Estimates, from a fitted model

For each compound: ML-estimated formation enthalpy [eV/atom]; ML-estimated Debye temperature [kelvins]
Li<sub>2</sub>N<sub>2</sub>O<sub>4</sub> is -1.0 359
MgSb is -0.37 248
Ce<sub>2</sub>CaN<sub>3</sub> (Immm) is -1.7 413
NaLuNbF<sub>9</sub> is -3.6 275
CuGa<sub>2</sub>O<sub>4</sub> (copper(II) gallate) is -1.9 517
YHoO<sub>3</sub> is -3.9 449
YbFe<sub>1.64</sub>Cd<sub>10.36</sub> is -0.03 198
LaMoN<sub>3</sub> is -1.0 432
Al<sub>3</sub>Sb<sub>3</sub>Pb<sub>2</sub>Br<sub>2</sub>O<sub>10</sub> is -2.0 252
Ce<sub>4</sub>Rh<sub>11</sub>S<sub>2</sub> is -0.9 228
Na<sub>7</sub>PN<sub>4</sub> is -0.39 446
CaBr<sub>2</sub>(F<sub>2</sub>O)<sub>2</sub> is -1.6 220
Cs2TeO4 is -1.7 172
Cd4SeBr6 is -1.0 145
Ga2Pd3 is -0.67 287
Ba<sub>0.5</sub>K<sub>0.5</sub>O<sub>2</sub> is -1.6 250
SrAs<sub>2</sub>PdPtF<sub>18</sub> is -2.2 208
GdIO is -3.0 199
I3N is 0.35 102
Ta<sub>3</sub>TiTl<sub>2</sub>Bi<sub>3</sub>F<sub>30</sub> is -2.9 196
Ce<sub>4</sub>In<sub>3</sub> is -0.55 175
CrWO6 is -1.8 269
Ag3WN3 is 0.17 178
Re<sub>2</sub>Ta is -0.16 292
TaZnN2 is -0.8 394
AlTeBr is -0.9 145
Tm<sub>2</sub>SnS<sub>5</sub> is -1.6 297
B<sub>3</sub>Ru<sub>5</sub> is -0.23 505
RbCs<sub>2</sub>BiCl<sub>6</sub> is -1.8 143
S<sub>2</sub>Sc<sub>7</sub> (Pbam) is -1.0 390
Er<sub>6</sub>Ag<sub>6</sub>P<sub>2</sub>Se<sub>3</sub>O<sub>14</sub> is -2.4 294
SmOF is -4.2 395